formula  space group  system  method  remark  result
TbAlAs2  Pnma  -  ML-DFT-HSE06  4f levels left out  predicted band gap 0.1 eV
Zn(0001)/Y2O3(110) (bixbyite structure)  -  -  ML-r2SCAN+rVV10 with HSE06 band edges  -  electron barrier 2.1 eV
RbAu(100)/MoSe2(0001) stack, fit 2  -  -  ML-r2SCAN+rVV10 with HSE06 band edges  -  valence offset (film less substrate) 0.7 eV
PdTc2O8  P-4  -  ML-DFT-r2SCAN  -  mean electron effective mass 4 m_e
Ag2RhSiSe5  P2_1  -  ML-r2SCAN+rVV10  -  formation energy -0.3 eV/atom
amorphous P48S32Si20  -  -  ML-r2SCAN+rVV10  a learned potential made the glass  Young's modulus 21 GPa
Co2Te5 (2L)  -  -  ML-r2SCAN+rVV10  this method failed a lab check  work of separation 0.68 J/m²
P2H  C2/m  (001) surface plane  ML-r2SCAN+rVV10  -  ionization energy 5.1 eV